Compound, Symmetry, Case, Method, Remark, Result
"amorphous magnesium silicon oxynitride (Si/(Mg+Si) = 0.47, N/(N+O) = 0.44)", -, -, ML-r2SCAN+rVV10, a learned potential made the glass, E 146 GPa
orthorhombic CdMgSTe₂, Pna2₁, -, ML-r2SCAN+rVV10, -, average electron effective mass 0.44 mₑ
hexagonal Ni₃P₄W, P-6m2, -, ML-r2SCAN, -, bulk modulus 195 GPa
orthorhombic BaCuScSeTe₂, Cmcm, Sb substituting for Te, ML-DD-RSH-CAM, further charges may be stable, trap level Et − Ev (0/+1) 0.03 eV
orthorhombic AlLa₂P₃, Pnma, -, ML-HSE06 with spin-orbit coupling, -, estimated Eg 0.39 eV
amorphous Si₀.₃Te₀.₃₅Se₀.₃₅, -, -, ML-r2SCAN+rVV10, a learned potential made the glass, ρ 3.89 g/cm³
Zn3(BO3)2, P-1, -, ML-r2SCAN, -, average electron effective mass 0.46 mₑ
Na3GaSiO5, Pna21, -, ML-r2SCAN, -, estimated Eg 3.98 eV
hexagonal Hf₃P₄Sb₄Sc₆U₃, P6₃/mmc, -, ML-r2SCAN, -, estimated Eg 0.00 eV
Ra3(AsO4)2, P1, -, ML-HSE06, -, estimated Eg 5.60 eV
"amorphous silicon lanthanum oxynitride (La/(Si+La) = 0.25, N/(N+O) = 0.24)", -, -, ML-r2SCAN+rVV10, a learned potential made the glass, formation energy relative to the pure elements -2.69 eV atom⁻¹
(104) tetragonal GaInSn₆ surface, P4/mmm, -, ML-r2SCAN, -, surface energy 0.33 J/m²